| formula | symmetry | method | average linear thermal expansion coefficient at room temperature [ppm/K] |
|---|---|---|---|
| neodymium copper oxide | I4/mmm, #139 | ML-r2SCAN | 10.6 |